Estimates from a network trained on simulations for real and hypothetical materials (not first-principles results):

At the ML-HSE06+SOC level, an Al0.625In0.375P/Ga0.0625Al0.9375As heterostructure grown on GaAs(001) shows a predicted band gap of In0.375Al0.625P of 2.15 eV. According to ML-HSE06+SOC, an AlP0.625As0.375/GaP0.5625As0.4375 heterostructure grown on GaAs(001) has a predicted band gap of AlAs0.375P0.625 of 1.89 eV. At the ML-HSE06+SOC level, an In0.3125Ga0.6875As0.75Sb0.25/Ga0.25In0.75P heterostructure grown on In0.8125Al0.1875P(001) shows a predicted band gap of In0.3125Ga0.6875As0.75Sb0.25 of 0.533 eV. According to ML-HSE06+SOC, a Ga0.5In0.5Sb/Al0.6875In0.3125As heterostructure grown on InAs0.8125Sb0.1875(001) has a predicted band gap of In0.5Ga0.5Sb of 0.299 eV. At the ML-HSE06+SOC level, Cd0.0625Mg0.9375Se0.75Te0.25/In0.25Al0.75As0.5625Sb0.4375 on Hg0.3125Mg0.6875Se(001) shows a predicted band gap of Cd0.0625Mg0.9375Se0.75Te0.25 of 2.73 eV. According to ML-HSE06+SOC, an In0.1875Al0.625Ga0.1875As/InP0.625As0.375 heterostructure grown on GaAs(001) has a predicted band gap of In0.1875Al0.625Ga0.1875As of 1.85 eV. According to ML-HSE06+SOC, In0.5625Ga0.4375As/CdS on Zn0.0625Cd0.5625Mg0.375Se(001) has a predicted band gap of In0.5625Ga0.4375As of 0.450 eV. At the ML-HSE06+SOC level, an In0.1875Ga0.8125As0.6875Sb0.3125/InP heterostructure grown on In0.1875Al0.8125As0.5Sb0.5(001) shows a predicted band gap of In0.1875Ga0.8125As0.6875Sb0.3125 of 0.381 eV. According to ML-HSE06+SOC, an In0.75Ga0.25As0.8125Sb0.1875/Al0.9375In0.0625As heterostructure grown on Al0.0625Ga0.9375Sb(001) has a predicted band gap of In0.75Ga0.25As0.8125Sb0.1875 of 0.139 eV. At the ML-HSE06+SOC level, an Al0.875Ga0.125As0.875Sb0.125/In0.625Al0.375As0.8125Sb0.1875 heterostructure grown on In0.125Al0.875As(001) shows a predicted band gap of Al0.875Ga0.125As0.875Sb0.125 of 1.74 eV. According to ML-HSE06+SOC, a Zn0.6875Cd0.3125S0.8125Te0.1875/In0.4375Ga0.5625As0.75Sb0.25 heterostructure grown on InP(001) has a predicted band gap of Zn0.6875Cd0.3125S0.8125Te0.1875 of 1.79 eV. According to ML-HSE06+SOC, Si0.90625Ge0.03125Sn0.0625/Si0.75Ge0.25 on Ge(001) has a predicted band gap of Si0.90625Ge0.03125Sn0.0625 of 0.529 eV. According to ML-HSE06+SOC, an InAs0.125P0.75Sb0.125/Al0.3125In0.6875As heterostructure grown on InP(001) has a predicted band gap of InAs0.125P0.75Sb0.125 of 0.82 eV. At the ML-HSE06+SOC level, Al0.125Ga0.875As/AlP on InP(001) shows a predicted band gap of Al0.125Ga0.875As of 0.80 eV. At the ML-HSE06+SOC level, In0.625Al0.375As0.3125P0.6875/GaAs on GaAs(001) shows a predicted band gap of In0.625Al0.375As0.3125P0.6875 of 1.91 eV. At the ML-HSE06+SOC level, a Ga0.5In0.5Sb/In0.3125Al0.6875As0.5625Sb0.4375 heterostructure grown on GaSb(001) shows a predicted band gap of In0.5Ga0.5Sb of 0.315 eV. At the ML-HSE06+SOC level, an In0.4375Al0.5625As0.4375P0.5625/InP heterostructure grown on InP(001) shows a predicted band gap of In0.4375Al0.5625As0.4375P0.5625 of 1.77 eV. At the ML-HSE06+SOC level, an In0.0625Ga0.9375As0.875Sb0.125/AlP0.1875As0.8125 heterostructure grown on Al0.8125Ga0.1875As(110) shows a predicted band gap of In0.0625Ga0.9375As0.875Sb0.125 of 0.98 eV. At the ML-HSE06+SOC level, In0.25Al0.1875Ga0.5625As/ZnSe0.6875Te0.3125 on GaAs(001) shows a predicted band gap of In0.25Al0.1875Ga0.5625As of 1.27 eV. According to ML-HSE06+SOC, a Hg0.0625Cd0.8125Mg0.125S0.125Se0.875/Ga0.3125Al0.6875Sb heterostructure grown on GaSb(001) has a predicted band gap of Hg0.0625Cd0.8125Mg0.125S0.125Se0.875 of 1.48 eV. At the ML-HSE06+SOC level, an InAs/InP0.8125As0.1875 heterostructure grown on In0.8125Al0.1875As(001) shows a predicted band gap of InAs of 0.320 eV. According to ML-HSE06+SOC, an Al0.5625In0.4375As/Hg0.3125Cd0.6875S0.625Se0.375 heterostructure grown on GaSb(110) has a predicted band gap of In0.4375Al0.5625As of 0.80 eV. At the ML-HSE06+SOC level, an In0.125Al0.8125Ga0.0625As0.4375P0.5625/In0.0625Ga0.9375As0.4375P0.5625 heterostructure grown on GaAs(001) shows a predicted band gap of In0.125Al0.8125Ga0.0625As0.4375P0.5625 of 1.98 eV. At the ML-HSE06+SOC level, a Sn0.125Ge0.875/Si0.5Ge0.40625Sn0.09375 heterostructure grown on Al0.625Ga0.375As(001) shows a predicted band gap of Ge0.875Sn0.125 of 0.310 eV. According to ML-HSE06+SOC, GaSb/ZnS0.625Se0.25Te0.125 on In0.34Al0.66As(001) has a predicted band gap of GaSb of 0.65 eV. According to ML-HSE06+SOC, GaAs0.125Sb0.875/InAs0.875Sb0.125 on InAs0.6875Sb0.3125(001) has a predicted band gap of GaAs0.125Sb0.875 of 0.260 eV. At the ML-HSE06+SOC level, In0.8125Ga0.1875As/In0.9375Ga0.0625P0.3125Sb0.6875 on InP(110) shows a predicted band gap of In0.8125Ga0.1875As of 0.441 eV. According to ML-HSE06+SOC, an Al0.5625Ga0.4375As0.4375Sb0.5625/Cd0.1875Mg0.8125S0.75Te0.25 heterostructure grown on InP(001) has a predicted band gap of Al0.5625Ga0.4375As0.4375Sb0.5625 of 1.48 eV. According to ML-HSE06+SOC, In0.8125Al0.1875P/In0.4375Al0.5625As0.375P0.625 on GaAs(001) has a predicted band gap of In0.8125Al0.1875P of 1.86 eV. At the ML-HSE06+SOC level, a GaP0.125As0.875/Si0.21875Ge0.65625Sn0.125 heterostructure grown on Si(110) shows a predicted band gap of GaAs0.875P0.125 of 1.01 eV. According to ML-HSE06+SOC, a Zn0.8125Mg0.1875Se0.1875Te0.8125/In0.5Al0.5As0.6875Sb0.3125 heterostructure grown on InP(001) has a predicted band gap of Zn0.8125Mg0.1875Se0.1875Te0.8125 of 1.92 eV. According to ML-HSE06+SOC, an In0.3125Ga0.6875P0.4375Sb0.5625/Al0.1875In0.8125P heterostructure grown on InP(001) has a predicted band gap of In0.3125Ga0.6875P0.4375Sb0.5625 of 0.83 eV.